Estimated by a model fitted to DFT

[ML-estimated r2SCAN+rVV10] ScAl3(100) on Ti3AlC2(0001): work of separation = 3.83 J/m²